A fitted model's guesses for materials that may not exist

We ran ML-r2SCAN shifted to the HSE06 gap + spin-orbit coupling on MgZnF4 in Pnma and found that its ideal solar cell efficiency for a 0.5 μm thick absorber with direct absorption only is 0 %. When Y18Bi3PdSe11S6 in Cm is calculated with ML-r2SCAN, the D(E_F) is 0.32 per eV per atom. When amorphous Ir57Si22P21 (at.%) is calculated with ML-r2SCAN (remark: a learned potential made the glass), the ⟨CN⟩ is 10. When Sc2Au2SnGa in P3m1 is calculated with ML-r2SCAN, the L* value is 78. We ran ML-r2SCAN+rVV10 on Ba2Ag4PtAs3 in P-4m2 and found that its interband imaginary permittivity ε″ at 0.5 eV is 29. We ran ML-r2SCAN shifted to the HSE06 gap + spin-orbit coupling on Ti2Mn2RhIrGe2 in P-4m2 and found that its ordinary index n_o at 589 nm (E ⊥ c) is 5.8. When Pd3Cu3Au2 in Pmmm is calculated with ML-r2SCAN, the Young's modulus E is 128 GPa. We ran ML-r2SCAN+rVV10 on BaHAt in P4/nmm and found that its electron m* (∥ c) is 0.6 m0.